Estimated by a model fitted to DFT

* δ-Ni2Si (101) on top of orthorhombic RbO (011): ML-predicted r2SCAN+rVV10 (remark: this method failed a lab check: work of separation) interfacial work of separation 0.67 J m-2
* monoclinic Ni3Sn4 (001) on top of trigonal CaI2 (0001): ML-predicted r2SCAN+rVV10 (remark: this method failed a lab check: work of separation) interfacial work of separation 0.27 J m-2
* fluorite-type NiSi2 (110) on top of hexagonal ZrB2 (0001): ML-predicted r2SCAN+rVV10 interfacial work of separation 4.04 J m-2
* cubic HoTl (111) on top of orthorhombic Ag2SeO4 (001): ML-predicted r2SCAN+rVV10 (remark: this method failed a lab check: work of separation) interfacial work of separation 3.59 J m-2
* body-centered tetragonal In (101) on top of L10 MnPt (110): ML-predicted r2SCAN+rVV10 interfacial work of separation 2.37 J m-2
* cubic NaF (100) on top of tetragonal LaOCl (001): ML-predicted r2SCAN+rVV10 interfacial work of separation 0.24 J m-2
* MoN-terminated δ-MoN-type MoN (11−20) with a Cr (110) overlayer: ML-predicted r2SCAN+rVV10 (remark: this method has passed no lab check, and failed one on pairs that react) interfacial work of separation 4.02 J m-2
* orthorhombic Ba3P4 (110) on top of monoclinic NdSe2 (100): ML-predicted r2SCAN+rVV10 interfacial work of separation 0.65 J m-2
* Pm-3m ScAl3(100) on R-3m Y2C(10-14): ML-predicted r2SCAN+rVV10 interfacial work of separation 2.08 J m-2
* orthorhombic BaAg2 (011) on top of body-centered tetragonal In (101): ML-predicted r2SCAN+rVV10 interfacial work of separation 1.14 J m-2
* Fm-3m Pb(100) on Pca21 CoAsS(010): ML-predicted r2SCAN+rVV10 (remark: this method failed a lab check: work of separation) interfacial work of separation 0.77 J m-2
* litharge-type PbO (001) with a Ti (0001) overlayer: ML-predicted r2SCAN+rVV10 (remark: this method failed a lab check: a work of adhesion's change between two substrates) interfacial work of separation 0.89 J m-2
* rhombohedral HgIn (01-12) on top of orthorhombic OsP2 (001): ML-predicted r2SCAN+rVV10 (remark: this method failed a lab check: work of separation) interfacial work of separation 1.83 J m-2
* Pm-3m SrHg(110) on Fm-3m NdN(100): ML-predicted r2SCAN+rVV10 (remark: this method failed a lab check: work of separation) interfacial work of separation 0.93 J m-2
* P6/mmm LaCu2(0001) on R-3 BiI3(0001): ML-predicted r2SCAN+rVV10 (remark: this method failed a lab check: work of separation) interfacial work of separation 1.58 J m-2
* trigonal La2O3 (0001) on top of tetragonal AgAlSe2 (110): ML-predicted r2SCAN+rVV10 interfacial work of separation 0.81 J m-2
* tetragonal Cu2ZnSiTe4 (001) on top of orthorhombic RuAs2 (101): ML-predicted r2SCAN+rVV10 interfacial work of separation 1.23 J m-2
* I4/mmm Pt2Si(100) on C2/c Cu6Sn5(001): ML-predicted r2SCAN+rVV10 interfacial work of separation 2.43 J m-2
* cubic ZrIr3 (110) on top of rhombohedral KHoS2 (10-14): ML-predicted r2SCAN+rVV10 (remark: this method failed a lab check: work of separation) interfacial work of separation 1.97 J m-2
* cubic SrF2 (111) on top of orthorhombic HfGeTe4 (010): ML-predicted r2SCAN+rVV10 interfacial work of separation 0.17 J m-2
* trigonal IrGe4 (10-10) on top of hexagonal Ti (10-10): ML-predicted r2SCAN+rVV10 interfacial work of separation 3.92 J m-2
* cubic Ir (100) on top of trigonal SiTe2 (0001): ML-predicted r2SCAN+rVV10 interfacial work of separation 2.8 J m-2
* α-Pt2Si (101) on top of tetragonal Ba2SnO4 (001): ML-predicted r2SCAN+rVV10 (remark: this method failed a lab check: work of separation) interfacial work of separation 0.82 J m-2
* P63mc BeO(11-20) on Pnma BaCu2Se2(101): ML-predicted r2SCAN+rVV10 interfacial work of separation 0.45 J m-2